Machine-learning estimates, not calculations

With surrogate HSE, we obtain for a complex of calcium replacing germanium and fluorine replacing oxygen in tetragonal germanium oxide a binding energy (positive if bound) for p-type limit, E_F = E_v of 0.58 eV. With ML-estimated HSE, we obtain for a complex of lanthanum replacing zirconium and sodium replacing zirconium in zircon (ZrSiO₄) a binding energy (positive if bound) for p-type limit, E_F = E_v of 0.35 eV. With surrogate r²SCAN, we obtain for diffusion of interstitial copper in monoclinic hafnium dioxide (q=0) a migration barrier of 1.99 eV. With ML-HSE, we obtain for a complex of a substitutional palladium dopant and a substitutional sulfur dopant in diamond cubic elemental silicon (Fd-3m) a binding energy (positive if bound) for n-type limit, E_F = E_c of 1.48 eV. With estimated r²SCAN, we obtain for diffusion of interstitial molybdenum in anatase titania (q=+6) a migration barrier of 2.03 eV. Calculations on a complex of rhenium replacing aluminum and a copper interstitial defect in α-aluminium oxide with surrogate HSE (remark: shallow levels aren't counted) yield a (3+/2+) CTL above the VBM of 2.47 eV. With surrogate r²SCAN, we obtain for C migration by the interstitial mechanism in ZrO2 (P21/c) (monoclinic, charge +2) a migration barrier of 1.36 eV. With estimated HSE, we obtain for a complex of yttrium replacing hafnium and the zirconium self-interstitial in ordered Hf₀.₅Zr₀.₅O₂ (Pc) (compositionally ordered alloy) a binding energy (positive if bound) for n-type limit, E_F = E_c of 0.03 eV. Calculations on a complex of gallium replacing nitrogen and titanium replacing aluminum in w-aluminium nitride with surrogate HSE (remark: shallow levels aren't counted) yield a (0/-) CTL above the VBM of 3.63 eV. Calculations on a complex of carbon replacing lanthanum and a vacant oxygen site in hexagonal lanthanum(III) oxide with estimated HSE (remark: shallow levels aren't counted) yield a (4-/5-) CTL above the VBM of 4.87 eV. Calculations on a complex of calcium replacing beryllium and lithium replacing beryllium in α-beryllia with estimated HSE yield a binding energy (positive if bound) for neutral defects of 0.62 eV. With ML-HSE, we obtain for a complex of scandium replacing zinc and a copper interstitial defect in zinc blende ZnSe (F-43m) (remark: shallow levels aren't counted) a (2+/0) CTL above the VBM of 1.85 eV. Calculations on Fe on Sc's site next to N on O's site in cubic Sc2O3 (Ia-3) with ML-predicted HSE (remark: shallow levels aren't counted) yield a (4+/3+) CTL above the VBM of 0.97 eV. With ML-estimated r²SCAN, we obtain for the germanium–vacancy pair moving on the carbon sublattice in rock salt tantalum monocarbide a migration barrier of 4.23 eV. Calculations on a complex of vanadium replacing silicon and a chlorine interstitial defect in 4H-carborundum (P6₃mc) with surrogate HSE yield a binding energy (positive if bound) for vanadium_Si (q = 0) + Clᵢ (q = +1) → (vanadium_Si–Clᵢ) (q = +1) of 1.09 eV. Calculations on a complex of magnesium replacing gallium and a carbon interstitial defect in monoclinic gallia with ML-HSE yield a binding energy (positive if bound) for Mg_Ga (q = -1) + Cᵢ (q = 0) → (Mg_Ga–Cᵢ) (q = -1) of 0.31 eV. Calculations on Si on Ge's site next to a vacancy of Ge in zinc-blende SiGe (F-43m) (an ordered alloy) with surrogate HSE (remark: shallow levels aren't counted) yield a (0/-) CTL above the VBM of 0.52 eV. Calculations on a complex of nitrogen replacing oxygen and zirconium replacing zinc in wurtzite zinc(II) oxide with ML-predicted HSE yield a binding energy (positive if bound) for p-type limit, E_F = E_v of -1.34 eV. Calculations on N on C's site next to interstitial Li in C (Fd-3m) with ML-estimated HSE (remark: shallow levels aren't counted) yield a (+/0) CTL above the VBM of 2.31 eV. With ML-predicted HSE, we obtain for a complex of a vacant nitrogen site and a sodium interstitial defect in hexagonal gallium(III) nitride (remark: shallow levels aren't counted) a (2+/+) CTL above the VBM of 2.4 eV. With ML-estimated HSE, we obtain for a complex of potassium replacing gallium and an oxygen interstitial defect in zinc blende gallium(III) arsenide (F-43m) (remark: shallow levels aren't counted) a (-/2-) CTL above the VBM of 0.66 eV. With ML-estimated r²SCAN, we obtain for Ag migration by the vacancy mechanism in InP (F-43m) (zinc-blende, on In's site, paired with a vacancy of In, charge -5) a migration barrier of 1.63 eV. Calculations on S on O's site next to Sr on Si's site in α-quartz SiO2 (P3221) with ML-predicted HSE yield a binding energy (positive if bound) for p-type limit, E_F = E_v of 4.45 eV. Calculations on diffusion of interstitial silicon in rhombohedral lithium metatantalate (q=0) with ML-estimated HSE yield a migration barrier of 0.94 eV. Calculations on a complex of tin replacing silicon and titanium replacing hafnium in zircon-type hafnium orthosilicate with ML-HSE (remark: shallow levels aren't counted) yield a (-/3-) CTL above the VBM of 5.95 eV. Calculations on the nitrogen–vacancy pair moving on the arsenic sublattice in zinc blende aluminium arsenide (q=0) with estimated r²SCAN yield a migration barrier of 2.65 eV. Calculations on Mn migration by the interstitial mechanism in MgO (Fm-3m) (rock-salt, charge 0) with ML-HSE yield a migration barrier of 0.25 eV. With surrogate HSE, we obtain for a complex of magnesium replacing silicon and tin replacing silicon in sinoite (disilicon dinitride oxide) a binding energy (positive if bound) for Mg_Si (q = -2) + Sn_Si (q = 0) → (Mg_Si–Sn_Si) (q = -2) of 0.06 eV. With ML-HSE, we obtain for In on Si's site next to In on Si's site in β-Si3N4 (P63/m) (remark: shallow levels aren't counted) a (0/-) CTL above the VBM of 0.68 eV. Calculations on Ti on Zn's site next to a vacancy of O in InGaZnO4 (P2/m) (an ordered alloy) with ML-HSE yield a binding energy (positive if bound) for E_F = E_v + E_g/2 of -1.21 eV. Calculations on Pd migration by the interstitial mechanism in ZnS (F-43m) (zinc-blende, charge +1) with ML-estimated r²SCAN yield a migration barrier of 0.32 eV. With ML-HSE, we obtain for a complex of strontium replacing gallium and a nickel interstitial defect in CuAu-I ordered In₀.₅Ga₀.₅As (P-4m2) (compositionally ordered alloy) (remark: shallow levels aren't counted) a (+/0) CTL below the CBM of 0.26 eV.